Neural-network predictions for known or invented materials (not first-principles results):

According to ML-HSE06, Mg2 O8 Ta2 Zn1 [Amm2] has a RI of 2.0.